Estimated by a model fitted to DFT

With ML-estimated HSE06, we obtain for a vacancy–Be defect pair (Va_{S}–Be_{i}) in 2H-molybdenum disulfide (P6_3/mmc, hexagonal) an Eb (positive means attraction) for EF at the CBM of 2.17 eV. With ML-r2SCAN, we obtain for the Cd–vacancy pair moving on the B sublattice in zinc-blende boron nitride (F-43m, cubic) (4- charge state) a migration barrier of 3.27 eV. Calculations on a Be–Sc defect pair (Be_{Ga}–Sc_{Ga}) in β-gallium oxide with ML-HSE06 (remark: shallow levels aren't counted) yield a (0/+) charge transition level above the VBM of 0.61 eV. With estimated HSE06, we obtain for a Nb–vacancy defect pair (Nb_{Zn}–Va_{Zn}) in IGZO (P2/m, monoclinic) (an ordered alloy) an Eb (positive means attraction) for neutral pair from neutral constituents of 5.24 eV. Calculations on an I–Mn defect pair (I_{Ge}–Mn_{i}) in zinc-blende SiGe (an ordered alloy) with surrogate HSE06 yield an Eb (positive means attraction) for neutral pair from neutral constituents of 1.1 eV. Calculations on a P–C defect pair (P_{Si}–C_{i}) in silicon with surrogate HSE06 (remark: shallow levels aren't counted) yield a (0/+) charge transition level above the VBM of 0.57 eV. With surrogate HSE06, we obtain for Ba on Zr's site next to N on O's site in monoclinic ZrO2 (P21/c) (remark: shallow levels aren't counted) a (0/2+) charge transition level above the VBM of 2.04 eV. With surrogate HSE06, we obtain for an Al–N defect pair (Al_{Si}–N_{i}) in α-quartz silica (P3_221, trigonal) an Eb (positive means attraction) for (Al_{Si}-N_{i})^- from Al_{Si}^- + N_{i}^0 of 0.19 eV. With surrogate HSE06, we obtain for substitutional La on the Hf site next to vanadium at an interstitial site in m-hafnium oxide an Eb (positive means attraction) for EF at the CBM of -0.01 eV. Calculations on O on Y's site next to Sc on Y's site in cubic Y2O3 (Ia-3) with ML-estimated HSE06 (remark: shallow levels aren't counted) yield a (5-/4-) charge transition level above the VBM of 5.37 eV. With surrogate r2SCAN, we obtain for diffusion of interstitial O in 3C-silicon carbide (F-43m, cubic) (2- charge state) a migration barrier of 2.92 eV. Calculations on C migration by the interstitial mechanism in Si3N4 (P63/m) (β-phase, charge -2) with ML-estimated r2SCAN yield a migration barrier of 0.97 eV. With ML-estimated HSE06, we obtain for a vacancy of Hf next to interstitial Mn in HfSiO4 (I41/amd) (remark: shallow levels aren't counted) a (-/0) charge transition level above the VBM of 2.11 eV. Calculations on a Be–Hf defect pair (Be_{Si}–Hf_{Si}) in sinoite (disilicon dinitride oxide) with ML-HSE06 (remark: shallow levels aren't counted) yield a (0/+) charge transition level above the VBM of 0.13 eV. With estimated HSE06, we obtain for S on O's site next to Zr on Zn's site in wurtzite ZnO (P63mc) an Eb (positive means attraction) for (S_{O}-Zr_{Zn})^2+ from S_{O}^0 + Zr_{Zn}^2+ of -0.23 eV. Calculations on a C–H defect pair (C_{O}–H_{i}) in rutile titanium dioxide with estimated HSE06 yield an Eb (positive means attraction) for (C_{O}-H_{i})^3+ from C_{O}^2+ + H_{i}^+ of 0.68 eV. Calculations on C on La's site next to Ca on La's site in hexagonal La2O3 (P-3m1) with estimated HSE06 yield an Eb (positive means attraction) for EF at midgap of 0.42 eV. With ML-HSE06, we obtain for diffusion of interstitial S in garnet YAG (Ia-3d, cubic) (2- charge state) a migration barrier of 1.12 eV. Calculations on a Re–Li defect pair (Re_{Mg}–Li_{i}) in magnesium oxide with surrogate HSE06 (remark: shallow levels aren't counted) yield a (2+/3+) charge transition level above the VBM of 3.02 eV. With ML-predicted HSE06, we obtain for a Fe–Mo defect pair (Fe_{Al}–Mo_{Al}) in aluminum nitride an Eb (positive means attraction) for (Fe_{Al}-Mo_{Al})^0 from Fe_{Al}^0 + Mo_{Al}^0 of 0.81 eV. Calculations on a Cd–vacancy defect pair (Cd_{Hf}–Va_{Zr}) in HZO (Pc, monoclinic) (an ordered alloy) with estimated HSE06 yield an Eb (positive means attraction) for (Cd_{Hf}-Va_{Zr})^6- from Cd_{Hf}^2- + Va_{Zr}^4- of -0.85 eV. With ML-HSE06, we obtain for a K–O defect pair (K_{Ga}–O_{As}) in gallium arsenide an Eb (positive means attraction) for (K_{Ga}-O_{As})^- from K_{Ga}^2- + O_{As}^+ of 2.24 eV. Calculations on a C–Hf defect pair (C_{Ga}–Hf_{Ga}) in gallium nitride with estimated HSE06 yield an Eb (positive means attraction) for EF at the VBM of -0.12 eV. With estimated HSE06, we obtain for a Mn–Cu defect pair (Mn_{Al}–Cu_{i}) in alpha-alumina (R-3c, rhombohedral) (remark: shallow levels aren't counted) a (-/0) charge transition level below the CBM of 1.32 eV. Calculations on an As–Zr defect pair (As_{Sn}–Zr_{Sn}) in alpha-tin monoxide with ML-HSE06 (remark: shallow levels aren't counted) yield a (-/+) charge transition level above the VBM of 0.44 eV. With ML-predicted HSE06, we obtain for diffusion of interstitial P in gallium antimonide (neutral charge state) a migration barrier of 0.65 eV. With estimated HSE06, we obtain for a Nb–Li defect pair (Nb_{Ce}–Li_{i}) in cubic ceria (remark: shallow levels aren't counted) a (+/2+) charge transition level above the VBM of 2.97 eV. Calculations on a Hf–N defect pair (Hf_{Zn}–N_{Se}) in zinc selenide with ML-estimated HSE06 yield an Eb (positive means attraction) for (Hf_{Zn}-N_{Se})^+ from Hf_{Zn}^2+ + N_{Se}^- of 1.19 eV. Calculations on a Li–P defect pair (Li_{Ge}–P_{Ge}) in alpha-quartz germanium dioxide with ML-predicted HSE06 (remark: shallow levels aren't counted) yield a (+/2+) charge transition level above the VBM of 0.72 eV. With ML-HSE06, we obtain for a Br–Mg defect pair (Br_{O}–Mg_{Sc}) in cubic scandium oxide (Ia-3, cubic) (remark: shallow levels aren't counted) a (2-/0) charge transition level above the VBM of 5.47 eV. With ML-predicted r2SCAN, we obtain for diffusion of interstitial B in orthorhombic yttrium fluoride (Pnma, orthorhombic) (1+ charge state) a migration barrier of 1.06 eV. With ML-predicted HSE06, we obtain for a C–F defect pair (C_{O}–F_{O}) in rutile tin dioxide (P4_2/mnm, tetragonal) an Eb (positive means attraction) for (C_{O}-F_{O})^0 from C_{O}^- + F_{O}^+ of 0.72 eV.